Machine-learning estimates, not calculations

Q: What does estimated HSE06 give for a Na–O defect pair (Na_i–O_i) in β-Ga2O3 (C2/m, #12) (remark: shallow levels aren't counted)?
A: The transition level below conduction band (+1/-1) is 1.52 eV.

Q: What does ML-estimated HSE06 give for a pair made of N at a substitutional site and interstitial vanadium in diamond-cubic Ge?
A: The binding energy (positive if they attract) (Fermi level at mid-gap) is 1.84 eV.

Q: What does ML-predicted HSE06 give for Al on In's site next to As on O's site in bixbyite In2O3 (Ia-3)?
A: The binding energy (positive if they attract) (between neutral defects) is 0.58 eV.

Task: estimate the surrogate HSE06 result for S on C's site next to interstitial O in 3C-SiC (F-43m).
Answer: binding energy (positive if they attract) (Fermi level at mid-gap) -0.17 eV